Estimated by a model fitted to DFT

Calculations on interstitial O beside a Ru atom occupying a C site in 4H-SiC with ML-HSE06 (remark: shallow levels aren't counted) yield a 0/-1 transition level relative to the CBM (downward) of 0.28 eV.
Calculations on a nearest-neighbor pair of interstitial C and the Ge vacancy in germanium with surrogate HSE06 (remark: shallow levels aren't counted) yield a +1/0 level below the conduction band minimum of 0.68 eV.
With ML-estimated HSE06, we obtain for a nearest-neighbor pair of a missing Hf atom and a La_Hf substitution in hafnon, HfSiO4 (remark: shallow levels aren't counted) a transition level below conduction band (-3/-5) of 4.62 eV.
Calculations on Ca substituting for Si paired with N substituting for O in α-quartz SiO2 with ML-HSE06 (remark: shallow levels aren't counted) yield a 0/-1 thermodynamic level below the CBM of 4.65 eV.